Surrogate-model predictions

At the ML-estimated r2SCAN+rVV10 level, LiGa(110) grown on BaPbO₃(121) (remark: this method failed a lab check: work of separation) shows a work of separation of 3.43 J/m².
According to ML-estimated r2SCAN+rVV10, Ir₃Si₄(100) grown on tetragonal PbTiO₃(100) (remark: this method failed a lab check: work of separation) has a work of separation of 1.86 J/m².
At the ML-estimated r2SCAN+rVV10 level, Na(110) on Al-ended LiAlO2(101) (γ-LiAlO2 structure) (remark: this method failed a lab check: a work of adhesion's change between two substrates) shows a work of separation of 1.12 J/m².
According to ML-estimated r2SCAN+rVV10, SiGe(110) grown on Sb₂S₃(101) has a work of separation of 0.95 J/m².
According to ML-estimated r2SCAN+rVV10, LuRh₂(110) grown on Pd₄S(001) has a work of separation of 3.87 J/m².
At the ML-estimated r2SCAN+rVV10 level, SrMg(100) grown on SrCaSi(001) (remark: this method failed a lab check: work of separation) shows a work of separation of 1.11 J/m².
At the ML-estimated r2SCAN+rVV10 level, Na(110) on top of Al₂SiO₅(101) (remark: this method failed a lab check: a work of adhesion's change between two substrates) shows a work of separation of 0.86 J/m².
At the ML-estimated r2SCAN+rVV10 level, PdTe(101̄0) grown on hexagonal C(0001) shows a work of separation of 0.33 J/m².
According to ML-estimated r2SCAN+rVV10, TaB₂(101̄1) grown on Mg(0001) has a work of separation of 1.91 J/m².
According to ML-estimated r2SCAN+rVV10, CuAu(001) grown on ScNiSb(110) (remark: this method failed a lab check: work of separation) has a work of separation of 2.51 J/m².
According to ML-estimated r2SCAN+rVV10, Al(001) on Mo-ended Mo2B(001) (CuAl2 structure) (remark: this method has passed no lab check, and failed one on pairs that react) has a work of separation of 4.21 J/m².
According to ML-estimated r2SCAN+rVV10, SrRuO₃(100) grown on Sb₂Se₃(100) (remark: this method failed a lab check: work of separation) has a work of separation of 0.92 J/m².
According to ML-estimated r2SCAN+rVV10, BaAl₂O₄(0001) grown on FeAs₂(010) has a work of separation of 0.77 J/m².
At the ML-estimated r2SCAN+rVV10 level, Mo₅Si₃(110) grown on Si₃Ge(112) [diamond structure (110)] (remark: this method failed a lab check: work of separation) shows a work of separation of 3.16 J/m².
According to ML-estimated r2SCAN+rVV10, Ti₄O₅(101) grown on ScSe(100) has a work of separation of 1.81 J/m².
According to ML-estimated r2SCAN+rVV10, P-6m2 WC(10-10) on P63mc AlN(10-10) (remark: this method failed a lab check: work of separation) has a work of separation of 2.16 J/m².
At the ML-estimated r2SCAN+rVV10 level, P63/mmc Ti3SiC2(0001) on Immm Ti3B4(001) shows a work of separation of 4.11 J/m².
At the ML-estimated r2SCAN+rVV10 level, La₁₀Si₈O₃(101̄0) grown on PdHg(101) shows a work of separation of 2.2 J/m².
According to ML-estimated r2SCAN+rVV10, YbSi₂(101̄1) grown on Au(111) has a work of separation of 2.11 J/m².
At the ML-estimated r2SCAN+rVV10 level, Pt₂B(0001) grown on Sc₂C(0001) shows a work of separation of 4.43 J/m².
At the ML-estimated r2SCAN+rVV10 level, HfB₂(0001) grown on ScGe(111) shows a work of separation of 3.62 J/m².
At the ML-estimated r2SCAN+rVV10 level, Sr₃SnO(100) grown on YB₄(001) shows a work of separation of 4.03 J/m².
According to ML-estimated r2SCAN+rVV10, NbO(110) grown on SrBi₂O₄(100) (remark: this method failed a lab check: work of separation) has a work of separation of 1.09 J/m².
According to ML-estimated r2SCAN+rVV10, Ca₃SnO(110) grown on HgCdTe₂(100) [zincblende (110)] has a work of separation of 1.51 J/m².
According to ML-estimated r2SCAN+rVV10, cubic GeTe(110) grown on Tb₂O₂Te(103) has a work of separation of 0.58 J/m².
According to ML-estimated r2SCAN+rVV10, Ba₂In₂O₅(100) grown on ZnCr₂O₄(100) has a work of separation of 3.77 J/m².
At the ML-estimated r2SCAN+rVV10 level, Y₂BiO₂(101) grown on Cu₂GeTe₃(121) shows a work of separation of 1.27 J/m².
At the ML-estimated r2SCAN+rVV10 level, Fm-3m ScB12(100) on Fm-3m YB12(100) shows a work of separation of 5.37 J/m².
According to ML-estimated r2SCAN+rVV10, NaCl(110) grown on Mg₂Sn(110) has a work of separation of 0.46 J/m².
According to ML-estimated r2SCAN+rVV10, Ni₃Si(100) grown on Nb(110) has a work of separation of 5.12 J/m².
At the ML-estimated r2SCAN+rVV10 level, V₈N(110) grown on AlInAs₂(100) [zincblende (110)] (remark: this method failed a lab check: work of separation) shows a work of separation of 2.87 J/m².
According to ML-estimated r2SCAN+rVV10, PrH₂(111) grown on TiB₂(0001) has a work of separation of 3.09 J/m².